Surrogate-model predictions

Formula	Method	Remark	Work of separation [J/m²]
La(111) on KBr(110) (rock salt structure)	ML-predicted r²SCAN+rVV10	this method failed a lab check: a work of adhesion's change between two substrates	0.54
film of ZrTe(10-10) on PdAs2(100)	ML-predicted r²SCAN+rVV10	-	0.74
film of WSe2(0001) on AlAs(110)	ML-predicted r²SCAN+rVV10	-	0.25
film of Pt(111) on V3B2(100)	ML-predicted r²SCAN+rVV10	-	5.78
film of ZrSi(010) on CoGe(001)	ML-predicted r²SCAN+rVV10	-	3.71
film of LaS(100) on Li2S(110)	ML-predicted r²SCAN+rVV10	this method failed a lab check: work of separation	0.54
film of InSe(0001) (P6_3/mmc) on Bi2O2Se(112)	ML-predicted r²SCAN+rVV10	-	0.32
film of Hf2Ge(112) on Ba4As2O(101)	ML-predicted r²SCAN+rVV10	this method failed a lab check: work of separation	1.37
film of MoP(0001) on Al(100)	ML-predicted r²SCAN+rVV10	-	4.73
Fm-3m TbTe(100) on Fd-3m C(111)	ML-predicted r²SCAN+rVV10	this method failed a lab check: work of separation	2.97
film of HfW2(110) on CoSb3(110)	ML-predicted r²SCAN+rVV10	this method failed a lab check: work of separation	3.59
film of Pt3Si(110) on PrHg(111)	ML-predicted r²SCAN+rVV10	-	3.72
film of IrO2(101) on Cu(100)	ML-predicted r²SCAN+rVV10	-	2.37
film of WSi2(110) on Ag(111)	ML-predicted r²SCAN+rVV10	-	2.34
film of NbTe2(20-1) on MgPSe3(0001)	ML-predicted r²SCAN+rVV10	this method failed a lab check: work of separation	0.3
film of Bi(0001) on Bi2GeO5(100)	ML-predicted r²SCAN+rVV10	this method failed a lab check: work of separation	0.25
film of NbB(010) on YSe(100)	ML-predicted r²SCAN+rVV10	-	1.99
film of PdTe(10-10) on Zr3AlN(001)	ML-predicted r²SCAN+rVV10	-	2.49
film of CuS(0001) on Rb2Se3(110)	ML-predicted r²SCAN+rVV10	this method failed a lab check: work of separation	0.48
film of Pd(110) on AgCoO2(0001)	ML-predicted r²SCAN+rVV10	this method failed a lab check: work of separation	2.81
Fm-3m TaC(100) on Cmcm Pd3S(110)	ML-predicted r²SCAN+rVV10	-	2.23
Sc(0001) on NiSi2(111) (fluorite structure)	ML-predicted r²SCAN+rVV10	this method has passed no lab check, and failed one on pairs that react	3.45
P63/m Nb3Se4(10-10) on Fm-3m Ag(100)	ML-predicted r²SCAN+rVV10	-	1.24
Fe(110)/TiO2-terminated cubic perovskite-type BaTiO3(001) stack	ML-predicted r²SCAN+rVV10	this method failed a lab check: a work of adhesion's change between two substrates	2.1